{"compound": "cadmium(0001)/aluminum fluoride (11−20) (rhombohedral trifluoride structure) interface", "method": "ML-r2SCAN+rVV10 with HSE06 band edges", "φBn [eV]": 1.1}
{"compound": "CuAu(101)/boron nitride (110) (zinc blende structure) interface", "method": "ML-r2SCAN+rVV10 with HSE06 band edges", "φBn [eV]": 2.7}
{"compound": "bismuth(0001)/lithium carbonate (001) (zabuyelite structure) interface", "method": "ML-r2SCAN+rVV10 with HSE06 band edges", "φBn [eV]": 3.8}
{"compound": "Al3Sc(111) on LiTaO3(11−20) (lithium niobate structure)", "method": "ML-r2SCAN+rVV10 with HSE06 band edges", "φBn [eV]": 0.9}
{"compound": "Cu3Au(111)/indium oxide (110) (bixbyite structure) interface", "method": "ML-r2SCAN+rVV10 with HSE06 band edges", "φBn [eV]": 0.1}
{"compound": "Re(0001) on LiGaO2(100) (β-NaFeO2 structure)", "method": "ML-r2SCAN+rVV10 with HSE06 band edges", "φBn [eV]": 1.6}
{"compound": "Ir(111) on In2O3(11−20) (corundum structure)", "method": "ML-r2SCAN+rVV10 with HSE06 band edges", "φBn [eV]": -0.1}
{"compound": "silver(111)/aluminum nitride (11−20) (wurtzite structure) interface", "method": "ML-r2SCAN+rVV10 with HSE06 band edges", "φBn [eV]": 3.0}
{"compound": "osmium(0001)/aluminum phosphate (10−12) (berlinite structure) interface", "method": "ML-r2SCAN+rVV10 with HSE06 band edges", "φBn [eV]": 3.1}
{"compound": "Sb(0001) on YF3(010) (β-YF3 structure)", "method": "ML-r2SCAN+rVV10 with HSE06 band edges", "φBn [eV]": 4.0}
{"compound": "iridium(111)/disilicon dinitride oxide (010) (sinoite structure) interface", "method": "ML-r2SCAN+rVV10 with HSE06 band edges", "φBn [eV]": 4.5}
{"compound": "tantalum(110)/Al2SiO5(101) (andalusite structure) interface", "method": "ML-r2SCAN+rVV10 with HSE06 band edges", "φBn [eV]": 2.5}